# Properties predicted by machine learning for real and hypothetical materials

[ML-r²SCAN] cubic Sr₄ZnTi₃O₁₂ in No. 229: E_f = -3.0 eV per atom
[ML-r²SCAN] amorphous AlNbB (atomic ratio Al:Nb:B = 69:10:21) (remark: a learned potential made the glass): material density = 3.8 g/cm3
[ML-r²SCAN] orthorhombic Co₅Ga₃Ge₂ in No. 63: estimated band gap = 0.0 eV
[ML-r²SCAN] tetragonal LaZr₂Ir₂ in No. 139: plasma frequency = 3.8 eV
[ML-HSE06 + spin-orbit coupling] In0.75Al0.1875Ga0.0625As/In0.4375Al0.5625As0.6875Sb0.3125 on Al0.9375Ga0.0625Sb(001) (remark: this method failed a lab check): conduction band offset of the second layer with respect to the first layer = 0.6 eV
[ML-r2SCAN+U and HSE06] triclinic Sr₂InFe₇O₁₄ in No. 1: static dielectric constant κ = 14
[ML-r2SCAN with HSE06 band edges] MgSr2AlO4F in I4/mcm, Se on F's site, in the growth that favours it most (remark: further charges may be stable): defect formation energy at mid-gap = 2.9 eV
[ML-r²SCAN] amorphous SiO₂/HfO₂ with a mixed-oxide dipole layer (50% Mg, 50% Sr) (remark: a learned potential made the glass; this method failed a lab check; the HfO2 is largely crystalline): Vth change = -0.82 V
[ML-r2SCAN+rVV10 with HSE06 band edges] Fe(110) bonded to Ca-ended CaZrO₃(010) (orthorhombic perovskite structure): electron Schottky barrier = 1.6 eV
[ML-HSE] monoclinic CaCuP₂O₇ in No. 14: ion-clamped dielectric constant = 2.8
[ML-r²SCAN] (010) orthorhombic Mn₂Ga₆P surface in No. 35: γ_surf = 0.9 J m-2
[ML-r²SCAN] Ca2NiPtP2 in Pmc21 (remark: without LO-TO splitting): ω_max(Γ) = 364 1/cm